Estimated by a model fitted to DFT

According to surrogate HSE06, a single Cl atom replacing C immediately neighbouring the Cl_C substitutional defect in 4H-SiC (remark: shallow levels aren't counted) has a charge transition level (+3/+2) below the conduction band minimum of 1.65 eV.

According to ML-HSE06, Si substituting for N in the first coordination shell of As occupying one N site in beta-Si3N4 in P63/m has a neutral complex dissociation energy of 0.91 eV.

At the ML-predicted HSE06 level, interstitial oxygen beside silicon on the molybdenum site in bulk 2H-MoS2 shows a binding energy (attraction positive) for Si_Mo(-2) + O_i(0) → Si_Mo–O_i(-2) of 0.35 eV.

According to estimated HSE06, a nearest-neighbor pair of silicon substituting for phosphorus and sulfur at a phosphorus site in zinc-blende InP in F-43m has a fixed-charge binding energy (q = 0) of 0.26 eV.